Predictions of a model fitted to DFT:

Calculations on the (100) surface plane of SrZn2Ge2 (No. 12) with ML-r2SCAN yield a mean in-plane tensile surface stress of 0.9 N/m.